| crystal | space group | system | theory | remark | result |
|---|---|---|---|---|---|
| SeMnO(AsO4) | #2 | V_O^0 center, O-rich | ML-r2SCAN | - | ΔEf 1.77 eV |
| Si0.75Ge0.125Sn0.125/Ga0.625In0.375P interface (substrate: GaAs0.25P0.75(001)) | - | - | ML-HSE06 + spin-orbit coupling | this method failed a lab check | band offset CBM(In0.375Ga0.625P) − CBM(Si0.75Ge0.125Sn0.125) 0.54 eV |
| CaBeO2 | #122 | Ca vacancy hopping, ion charge: 2, path: the easiest | ML-HSE06 on a learned potential's paths | - | activation energy for migration 0.99 eV |
| TaS3(10-1) contact to SrTiO3(100) | - | - | ML-r2SCAN+rVV10 with HSE06 band edges | this method failed a lab check | n-type barrier height 1.50 eV |
| Li-doped Ag at 400 K | - | - | ML-r2SCAN | - | Gibbs free energy of grain boundary segregation -0.10 eV |
| Ca2GaVO6 | #36 | Ga_Ca center | ML-r2SCAN with HSE06 band edges | further charges may be stable | (+/0) defect level above the top of the valence band 3.24 eV |
| glassy Ca44.2K7.8O48.1 | - | - | ML-r2SCAN with HSE06's shift | a learned potential made the glass; this method failed a lab check | predicted Tauc gap energy ET 4.04 eV |
| KMnZn6Cu2Pt12 | #147 | - | ML-r2SCAN | - | Drude plasma energy ħΩ_p 3.83 eV |
| SrY2O2F4 | #139 | - | ML-r2SCAN | - | predicted bandgap energy 5.16 eV |
| glassy Lu20.1Al15.1Ta3.5O61.4 | - | - | ML-r2SCAN+rVV10 | a learned potential made the glass | dens. 7.19 g/cm^3 |
| glassy titanium-nitrogen-hydrogen (27 at.% Ti, 30 at.% N and 43 at.% H, mass density 1.903 g cm⁻³) | - | - | ML-r2SCAN+rVV10 | a learned potential made the glass | Young's modulus (Y) 111 GPa |
| Y2ScSbO7 | #74 | V_O^0 center, O-rich | ML-r2SCAN | - | ΔEf 3.86 eV |
| V3Sb(100) contact to MgTe2(110) | - | - | ML-r2SCAN+rVV10 with HSE06 band edges | this method failed a lab check | n-type barrier height 0.71 eV |
| SrNiPuO6 | #14 | - | ML-PBEsol+U | without LO-TO splitting | maximum zone-center phonon frequency (no LO-TO splitting) 763 1/cm |
| (100)-oriented Sc5BeGeC4 surface | #65 | - | ML-r2SCAN | - | E_vac − EF 3.75 eV |
| (011)-oriented Nb9Mo7 surface | #13 | - | ML-RPBE | - | DFT-RPBE adsorption energy E_ads of N -1.87 eV |
| NiMg6MnO8 | #123 | - | ML-HSE06 | - | predicted bandgap energy 3.14 eV |
| Sc2Zn5In | #38 | - | ML-r2SCAN | - | ΔEf -0.33 eV atom⁻¹ |
| glassy gallium-silicon-tellurium-selenium (4 at.% Ga, 18 at.% Si, 30 at.% Te and 48 at.% Se) | - | - | ML-r2SCAN+D3 | a learned potential made the glass | formation energy E_f -0.20 eV atom⁻¹ |
| ScAlN2(100) [wurtzite (11-20)] on a CuInS2(101) substrate, lattice match 2 | - | - | ML-r2SCAN+rVV10 | this method failed a lab check | work of separation 1.28 J/m^2 |
| (11-1)-oriented Ti4VC4 surface | #12 | - | ML-RPBE | - | CO adsorption energy using the revised PBE functional of Hammer, Hansen and Nørskov -2.74 eV |
| lead sulphide | #62 | Ir_Pb center, in the growth that favours it most | ML-r2SCAN+rVV10 with HSE06 band edges | further charges may be stable | defect formation energy E^f for a mid-gap Fermi level 1.97 eV |
| titanium | #194 | dilute-limit Fe incorporation | ML-r2SCAN | - | E_sol relative to the pure solute element 0.63 eV |
| Bi3AuO6 | #2 | - | ML-r2SCANh | - | static dielectric constant 31.0 |